ML-HSE06 gives CsKMn2Bi2Br12 [P-31c, No. 163] a predicted band gap E_g of 3.94 eV.
ML-HSE06 predicts that Na3Al(PO4)2 [C2/m, No. 12] has a predicted band gap E_g of 6.84 eV.
an ML model of an optimally tuned hybrid with spin-orbit coupling predicts that ADP (ADP) [I-42d, No. 122] has a predicted band gap E_g of 9.95 eV.
ML-HSE06 predicts that AcTi2H3RuO9 [P63/m, No. 176] has a predicted band gap E_g of 2.15 eV.
ML-HSE06 predicts that RbAuNpS3 [Cmcm, No. 63] has a predicted band gap E_g of 1.88 eV.
ML-HSE06 predicts that Au2RuSe3 [Pca21, No. 29] has a predicted band gap E_g of 0.09 eV.
ML-HSE06 predicts that β-KBiP2Se6 has a predicted band gap E_g of 2.43 eV.
ML-HSE06 gives CsAgThSe3 [Cmcm, No. 63] a predicted band gap E_g of 2.80 eV.
ML-HSE06 gives K3TbGe3O8(OH)2 [Pnma, No. 62] (remark: 4f levels left out) a predicted band gap E_g of 5.43 eV.
ML-HSE06 predicts that ZnGaSiN3 [P-1] has a predicted band gap E_g of 4.05 eV.
ML-DD-r²SCANH with spin-orbit coupling gives Rb6Ge4Pb2O9 [C2/m, No. 12] a predicted band gap E_g of 3.41 eV.
ML-HSE06 predicts that NaCa2CdSbH2Cl14 [Pmna, No. 53] has a predicted band gap E_g of 3.15 eV.
ML-HSE06 gives K8SnPo3F6 [Pm-3m, No. 221] a predicted band gap E_g of 2.12 eV.
ML-HSE06 predicts that Ba3NpF10 [Cmcm, No. 63] has a predicted band gap E_g of 4.10 eV.
ML-HSE06 gives CuAlGeTe4 [I-4, No. 82] a predicted band gap E_g of 0.79 eV.
ML-HSE06 predicts that V3Se2S4 [P3m1, No. 156] has a predicted band gap E_g of 0.04 eV.
ML-HSE06 predicts that NiCr6O16 [R32, No. 155] has a predicted band gap E_g of 2.97 eV.
ML-HSE06 with spin-orbit coupling predicts that YSc2SbTe3 [P21/m, No. 11] has a predicted band gap E_g of 0.06 eV.
ML-HSE06 predicts that InSn2S4 [Cmmm, No. 65] has a predicted band gap E_g of 0.00 eV.
ML-HSE06 predicts that Na2Hf3Ge2N2O8 [C2/c] has a predicted band gap E_g of 4.59 eV.
ML-HSE06 gives Hf2TeMo4SO12 [P1, No. 1] a predicted band gap E_g of 1.64 eV.
ML-HSE06 gives MnSiZnSe4 [P3m1, No. 156] a predicted band gap E_g of 0.16 eV.
ML-HSE06 predicts that Sr9Mg9Sc2Zn3P16 [Fmmm] has a predicted band gap E_g of 1.28 eV.
ML-HSE06 gives Ge2B6Au3SeS10 [Im-3] a predicted band gap E_g of 1.09 eV.
ML-HSE06 gives RuTeO4 [P-1, No. 2] a predicted band gap E_g of 1.75 eV.
ML-HSE06 gives Sn2GeF8 [C2/m] a predicted band gap E_g of 4.95 eV.
ML-HSE06 gives BaYScTe4 [Pnma] a predicted band gap E_g of 1.18 eV.
ML-HSEsol predicts that Cu7BeGa16Te16Se16 [P1, No. 1] has a predicted band gap E_g of 0.00 eV.
ML-HSE06 predicts that Zn2AsH13C6SeO9 [R3m] has a predicted band gap E_g of 5.88 eV.
ML-HSE06 gives BaZrTa2O8 [P-3m1, No. 164] a predicted band gap E_g of 5.83 eV.
ML-DD-RSH-CAM with spin-orbit coupling gives C10H13NO [P21, No. 4] a predicted band gap E_g of 6.76 eV.
ML-HSEsol gives Mg8Cd15SnSe16Te8 [P1, No. 1] a predicted band gap E_g of 1.36 eV.